Calculated results with some random noise added

Task: estimate the approximate HSE06 result for the 1NN complex of the F-on-O substitution with La occupying one Zr site in Hf0.5Zr0.5O2 in hafnia's polar orthorhombic form, with Hf and Zr in alternate (001) planes.
Answer: neutral binding energy 4.53 eV